Mn2AlNiAgPt7 [P-3m1], (01-12) surface
functional: ML-RPBE
adsorption energy of O by RPBE: 0.39 eV

tetragonal GeO₃Sn [I-4], (110) face
functional: an ML model of the study of adsorption in HSE06+D4 (starting from r²SCAN's structures)
adsorption energy of OH by HSE06+D4: 0.75 eV

orthorhombic lutetium(III) selenide [Fddd], (100) face
functional: an ML model of the study of adsorption in HSE06 (starting from r²SCAN+rVV10's structures)
adsorption energy of COOH by HSE06: 0.00 eV

tetragonal CuRhSi [P4/nmm], (001) face
functional: ML-RPBE
adsorption energy of CO by RPBE: -0.67 eV

tetragonal Pt₉RhSc₂ [P4/mmm], (110) face
functional: an ML model of the study of adsorption in HSE06 (starting from r²SCAN+rVV10's structures)
adsorption energy of O by HSE06: 0.28 eV

tetragonal AuTiZn₄ [I-4m2], (101) face
functional: ML-RPBE
adsorption energy of N by RPBE: -0.77 eV

monoclinic Ni₂PdPt₈ [C2/m], (100) face
functional: an ML model of the study of adsorption in HSE06+D4 (starting from r²SCAN's structures)
adsorption energy of COOH by HSE06+D4: -1.19 eV

orthorhombic Ag₃Ca₇N₂ [Cmmm], (131) face
functional: an ML model of the study of adsorption in HSE06+D4 (starting from r²SCAN's structures)
adsorption energy of H by HSE06+D4: -0.96 eV

W2InC [P63/mmc], (0001) surface
functional: ML-RPBE
adsorption energy of O by RPBE: -1.25 eV

Mg₀.₅Zn₀.₅SiO₃ orthopyroxene, (100) face
functional: an ML model of the study of adsorption in HSE06 (starting from r²SCAN's structures)
adsorption energy of OH by HSE06: 1.94 eV

cubic Al₆IrLi₅Pd₄ [F-43m], (331) face
functional: ML-RPBE
adsorption energy of O by RPBE: -1.33 eV

orthorhombic GeNRu₂Sr [Cmcm], (130) face
functional: an ML model of the study of adsorption in HSE06 (starting from r²SCAN's structures)
adsorption energy of H by HSE06: -1.02 eV

Al2Ga2Te3As6 [R-3c], (10-14) surface
functional: ML-RPBE
adsorption energy of CO by RPBE: -0.30 eV

hexagonal Tc₂Y [P6₃/mmc], (0001) face
functional: ML-RPBE
adsorption energy of N by RPBE: -1.08 eV

V2C [I4/mcm], (001) surface
functional: ML-r2SCAN
adsorption energy of OH by r2SCAN: -2.18 eV

monoclinic AsGeTe₃Tl [P2₁/m], (20-3) face
functional: ML-r2SCAN
adsorption energy of OH by r2SCAN: 0.56 eV

tetragonal BiTi₂Zr [P4₂/mmc], (001) face
functional: an ML model of the study of adsorption in HSE06+D4 (starting from r²SCAN's structures)
adsorption energy of H by HSE06+D4: -1.25 eV

YCo3(BO3)4 [P63/m], (0001) surface
functional: an ML model of the study of adsorption in HSE06+D4 (starting from r²SCAN's structures)
adsorption energy of OH by HSE06+D4: 0.97 eV

triclinic Cr₈Nb₃Pd₁₀Tl₆Zn [P1], (001) face
functional: an ML model of the study of adsorption in HSE06 (starting from r²SCAN's structures)
adsorption energy of CO by HSE06: -0.80 eV

tetragonal BaNi₁₀P₂Pa₂ [P4/mmm], (103) face
functional: ML-RPBE
adsorption energy of N by RPBE: -0.94 eV

K2Pt2Sn [Immm], (011) surface
functional: ML-RPBE
adsorption energy of CH3 by RPBE: 0.90 eV

orthorhombic O₃₂Ru₅Si₁₁ [Pmm2], (010) face
functional: ML-r2SCAN
adsorption energy of O by r2SCAN: 3.15 eV

trigonal Bi₄CoNi₄Te [P3m1], (11-20) face
functional: ML-r2SCAN
adsorption energy of H by r2SCAN: -0.36 eV

monoclinic C₈H₁₈N₂O₉ [P2/c], (010) face
functional: an ML model of the study of adsorption in HSE06+D4 (starting from r²SCAN's structures)
adsorption energy of F by HSE06+D4: 1.38 eV